Estimates, from a fitted model

# ML-estimated refraction index; ML-estimated Young's modulus [GPa]; ML-estimated polycrystalline bulk modulus [GPa]; ML-estimated Debye temperature [kelvin]; ML-estimated high-frequency relative permittivity
Ca$_{5}$Si$_{3}$O$_{11}$ = 1.66, 129, 99, 581, 2.84
Zn$_{3}$Al$_{2}$Si$_{6}$O$_{18}$ = 1.60, 161, 145, 622, 2.49
Cs2Ca2Cr3O12 = 1.81, 39.6, 28.3, 268, 3.30
K6GePbSe2O12 = 1.67, 45.6, 37.0, 271, 2.86
Ta$_{0.16}$Mo$_{0.84}$Se$_{2}$ = 4.00, 80, 51, 244, 14.1
Li$_{0.94}$Na$_{0.06}$GaO$_{2}$ = 1.73, 117, 87, 531, 2.95
LiHoO$_{2}$ = 1.83, 143, 108, 423, 3.35
Ge$_{3}$Fe$_{3}$C$_{2}$O$_{13}$ = 1.79, 104, 98, 456, 3.14
orthorhombic Sm$_{3}$AlO$_{6}$ (Cmc2$_{1}$) = 1.94, 168, 146, 428, 3.72
cubic Rb$_{2}$Ca$_{2}$(SeO$_{4}$)$_{3}$ (P2$_{1}$3) = 1.58, 48.7, 35.1, 296, 2.59
Zr$_{0.1}$Ti$_{0.9}$Sn$_{2}$O$_{4}$ = 2.52, 70, 58, 296, 5.9
Cs$_{2}$CuCl$_{4}$(H$_{2}$O)$_{2}$ = 1.64, 19.5, 16.6, 180, 2.69
Sc$_{2}$Be$_{3}$Si$_{6}$S$_{18}$ = 2.28, 61, 46.1, 366, 5.1
NaCoK2CO5 = 1.67, 57, 49.1, 361, 2.84
Br$_{2}$O$_{5}$ (dibromine pentoxide) = 1.91, 28.3, 17.1, 222, 3.78
LaEuO$_{3}$ = 2.08, 150, 127, 359, 4.30